| Formula | Space group | Functional | Interband ε2 (1.5 eV) |
|---|---|---|---|
| NbW2Pt | P42/mmc, tetragonal | ML-DFT-r2SCAN | 41.2 |
| Sc5Fe6Zn | Immm | ML-DFT-r2SCAN | 19.7 |
| ZrNb2As5B2 | R-3m, rhombohedral | ML-DFT-r2SCAN | 17.9 |
| NbPt8Au2 | C2/m, monoclinic | ML-DFT-r2SCAN | 46.9 |
| CaRhIn2Ga2 | Pmma, orthorhombic | ML-DFT-r2SCAN | 29.8 |
| TiAlIn2CuGe2 | P3, trigonal | ML-DFT-r2SCAN | 39.6 |
| Nb3B2N | P4132, cubic | ML-DFT-r2SCAN | 30.5 |
| YTi2Zn10 | Fmmm, orthorhombic | ML-DFT-r2SCAN | 27.7 |
| Ba3Al19Ir12Pd3 | Pmma, orthorhombic | ML-DFT-r2SCAN | 19.9 |
| Sc3SiPd3Pt2 | Pmm2, orthorhombic | ML-DFT-r2SCAN | 20.4 |
| Y2TiAg4Cr3 | P4332, cubic | ML-DFT-r2SCAN | 24.4 |
| Ni3SnGe | R-3m | ML-DFT-r2SCAN | 22.8 |
| ScTl3 | Pm-3m, cubic | ML-DFT-r2SCAN | 27.6 |
| Al5IrPt4 | P4/mmm, tetragonal | ML-DFT-r2SCAN | 10.2 |
| Ca2Pd4In3Ga | P-4m2, tetragonal | ML-DFT-r2SCAN | 17.7 |
| BaAu2B5 | Immm, orthorhombic | ML-DFT-r2SCAN | 14.2 |